# A fitted model's guesses for materials that may not exist (not simulated directly)

## CaSc₂Te₄(100) slab (Pnma)
ML-r²SCAN results
VBM depth below vacuum: 4.84 eV

## P4/mmm FePt(100) on Pn-3m SiC2N4(110)
ML-r2SCAN+rVV10 with HSE06 band edges results
remark: this method failed a lab check
φBn: 2.93 eV

## a-Se₆₅As₂₃Si₇Ga₅
ML-r2SCAN+rVV10 results
remark: a learned potential made the glass
formation energy per atom (E_form): -0.16 eV/atom

## Be4As2S (I-4m2), temperature: 300
ML-r²SCAN results
κL (avg., isotopically pure, 300 K, r2SCAN-BTE): 20.6 W m⁻¹ K⁻¹

## Li₄ZnN₃H₃ (Imm2)
ML-HSE06 results
estimated band gap Eg: 3.45 eV

## monoclinic Cu₂GeSe₃(010)/rhombohedral MgPdF₆(21-3-2) stack
ML-r2SCAN+rVV10 with HSE06 band edges results
VBO (Cu₂GeSe₃ relative to MgPdF₆): 3.18 eV

## Mg₂TaN₃ (C2/m), Ce incorporated on the Mg sublattice (Ce_Mg)
ML-HSE06 results
remark: further charges may be stable
acceptor ionization energy (0/−): 2.39 eV

## Cu(001)/BP(110) stack
ML-r2SCAN+rVV10 with HSE06 band edges results
φBn: 1.32 eV

## GeSb₄Se₈ (C2)
ML-HSE06+D3 results
enthalpy of formation: -0.22 eV/atom

## AlSb/MgS0.375Te0.625 on GaSb(001)
ML-HSE06 + spin-orbit coupling results
remark: this method failed a lab check
CBO (MgS₀.₃₇₅Te₀.₆₂₅ relative to AlSb): -0.08 eV

## LaNi₃ contact on GaAs(100)
ML-r²SCAN results
interface energy: -1.16 J/m^2

## ZrTiSi (Pnma), (101) surface
ML-r²SCAN results
E_vac − EF: 3.63 eV

## LaRuZn₂ (Cmcm)
ML-r²SCAN results
bulk modulus B: 81 GPa

## FeNi₃ (Fm-3m), neutral Ni-site vacancy (V_Ni), Ni-rich growth conditions
ML-r²SCAN results
ΔEf: 1.49 eV

## Al₀.₂₅Ga₀.₇₅As₀.₃₇₅P₀.₆₂₅/Al₀.₅Ga₀.₅As₀.₅₆₂₅Sb₀.₄₃₇₅ heterostructure (substrate: InP(001))
ML-HSE06 + spin-orbit coupling results
remark: this method failed a lab check
VBO (Al₀.₂₅Ga₀.₇₅As₀.₃₇₅P₀.₆₂₅ relative to Al₀.₅Ga₀.₅As₀.₅₆₂₅Sb₀.₄₃₇₅): -0.22 eV

## a-Al₂O₃-BaO-Y₂O₃ (26.1 mol% BaO and 11.3 mol% Y₂O₃, balance Al₂O₃)
ML-r2SCAN+rVV10 results
remark: a learned potential made the glass
material density: 3.81 g/cc

## amorphous Nb74Si26
ML-r²SCAN results
remark: a learned potential made the glass
material density: 7.33 g/cc

## I4/mmm MoSi2(001) on I41/amd HfSiO4(100)
ML-r2SCAN+rVV10 with HSE06 band edges results
remark: this method failed a lab check
φBn: 2.14 eV

## BaCuAl₄ (Cmcm)
ML-r²SCAN results
enthalpy of formation: -0.17 eV/atom

## Mn(SeO4)2 (R3)
ML-HSE06 results
estimated band gap Eg: 3.07 eV

## CsSrAs(11-22) slab (P-6m2)
ML-r2SCAN+rVV10 results
VBM depth below vacuum: 2.23 eV

## CsOCN(121) slab (Pnma), from the bulk band edges
ML-r2SCAN+rVV10 results
VBM depth below vacuum: 5.86 eV

## rock-salt PaN(111) grown on α-V₃S(110)
ML-r2SCAN+rVV10 results
remark: this method failed a lab check
interface separation energy: 3.41 J/m^2

## RhIr₂Zn₈ (I4/mmm)
ML-r²SCAN results
unscreened plasma frequency: 5.10 eV